Formula; Space group; System; Functional; Remark; Result
Hf5Zr7Ge3B4; P-6m2; -; ML-DFT-r2SCAN; -; estimated band gap 0.0 eV
InTe(111) on MoSi₂(001); -; -; ML-r2SCAN+rVV10; this method failed a lab check; work of separation 1.3 J m⁻²
Zr2Nb2Au; P63/mcm; -; ML-DFT-r2SCAN; -; estimated band gap 0.0 eV
AuLa₄Cl₃; No. 166; -; ML-r2SCAN+rVV10; -; formation energy per atom -1.7 eV/atom
Rh(100)/monolayer WS₂; -; -; ML-r2SCAN+rVV10; -; unrelaxed separation energy per unit area 1.7 J m⁻²
La₃In/ZnO(101̄0) interface; -; -; ML-r2SCAN with HSE06 band edges; this method failed a lab check; n-type SBH -0.3 eV
Cr₅FrS₈; No. 29; Fr self-interstitial; ML-DD-RSH-CAM; further charges may be stable; transition level ε(1+/0) measured from the VBM 2.3 eV
Ag₈PdCa₃; No. 160; (0001) slab; ML-RPBE; -; RPBE adsorption energy of CO -0.6 eV
K3Ca2F7; I4/mmm; -; ML-r2SCAN+U; without LO-TO splitting; highest optical phonon frequency at Γ 459 cm^-1
RuNi₄Cu₇Al₄; No. 11; -; ML-DFT-r2SCAN; -; room-temperature resistivity 13 μΩ cm
ULi₇O₆; No. 146; -; ML-DFT-HSE06; -; formation energy per atom -2.4 eV/atom
NbS₂/monolayer PbI₂; -; -; ML-r2SCAN+rVV10; -; unrelaxed separation energy per unit area 0.2 J m⁻²
GaPd₄As; No. 11; -; ML-DFT-r2SCAN; -; modulus of elasticity in shear 35 GPa
Zn₂Si; No. 62; one zinc and one silicon atom with their lattice sites swapped, charge: 0; ML-DFT-r2SCAN; -; ΔE for site exchange of a nearby atom pair 0.3 eV
amorphous Te63La23Sr14 oxynitride with 46% N; -; -; ML-r2SCAN with HSE06's shift; "a learned potential made the glass; this method failed a lab check"; estimated optical band gap Eg from the Tauc plot 2.8 eV
Hf₃Sc₂N₄; No. 12; (3 1 2̄) slab; an ML model of the study of adsorption in HSE06+D4 (starting from r2SCAN's structures); -; O adsorption energy (HSE06+D4) -3.1 eV